Estimated by a model fitted to DFT

Within surrogate HSE06, a Ga substitutional on C paired with a vanadium substitutional on Si in 4H-carborundum [P63mc, no. 186] (remark: shallow levels aren't counted) is found to have a charge-state transition level (2+/+) referenced to the VBM of 0.23 eV.